A fitted model's guesses for materials that may not exist.

## VPd3 in P4/mmm
ML-r2SCAN results
unscreened plasma energy of the conduction electrons: 4.46 eV

## ZrCoSi4Ni6 in P4/nmm
ML-r2SCAN results
unscreened plasma energy of the conduction electrons: 3.10 eV

## ZnNiFeGa in No. 1
ML-r2SCAN results
unscreened plasma energy of the conduction electrons: 3.34 eV

## Nb2Ru5SiB2 in No. 127
ML-r2SCAN results
unscreened plasma energy of the conduction electrons: 3.26 eV

## Ta6CoAs4 in No. 57
ML-r2SCAN results
unscreened plasma energy of the conduction electrons: 2.08 eV

## Zr3Ni4Sb in R-3m
ML-r2SCAN results
unscreened plasma energy of the conduction electrons: 2.56 eV

## Sr4Cu3Ga in No. 25
ML-r2SCAN results
unscreened plasma energy of the conduction electrons: 3.33 eV

## ThPd5Ga2 in No. 139
ML-r2SCAN results
unscreened plasma energy of the conduction electrons: 3.83 eV

## Y4GeIr7 in No. 51
ML-r2SCAN results
unscreened plasma energy of the conduction electrons: 2.50 eV

## CaNi2Ag3 in No. 191
ML-r2SCAN results
unscreened plasma energy of the conduction electrons: 4.55 eV

## Ba2SrNi3Rh3Au7 in No. 72
ML-r2SCAN results
unscreened plasma energy of the conduction electrons: 2.61 eV

## PrFeSi2 in Cmcm
ML-r2SCAN results
unscreened plasma energy of the conduction electrons: 2.17 eV

## SrMg2PtPd in No. 107
ML-r2SCAN results
unscreened plasma energy of the conduction electrons: 4.85 eV

## ScTaSbO6 in No. 102
ML-r2SCAN results
unscreened plasma energy of the conduction electrons: 1.84 eV

## Bi4Ru18Rh3Se9 in No. 189
ML-r2SCAN results
unscreened plasma energy of the conduction electrons: 2.12 eV

## La4Sn5Cr2 in No. 10
ML-r2SCAN results
unscreened plasma energy of the conduction electrons: 2.17 eV

## YAlSi2 in No. 62
ML-r2SCAN results
unscreened plasma energy of the conduction electrons: 3.04 eV

## Y4Zn3Sn in No. 166
ML-r2SCAN results
unscreened plasma energy of the conduction electrons: 2.89 eV

## HfZr2Ge2 in No. 12
ML-r2SCAN results
unscreened plasma energy of the conduction electrons: 2.97 eV

## Ca4Zn5 in I4/mmm
ML-r2SCAN results
unscreened plasma energy of the conduction electrons: 4.16 eV

## La3Co2Si3Bi9Os6Rh18 in No. 8
ML-r2SCAN results
unscreened plasma energy of the conduction electrons: 2.24 eV

## ZrCo4B in No. 191
ML-r2SCAN results
unscreened plasma energy of the conduction electrons: 3.34 eV

## Mg3Zn5Sn in P63/mcm
ML-r2SCAN results
unscreened plasma energy of the conduction electrons: 5.95 eV

## Pb3RuSi3 in No. 12
ML-r2SCAN results
unscreened plasma energy of the conduction electrons: 3.49 eV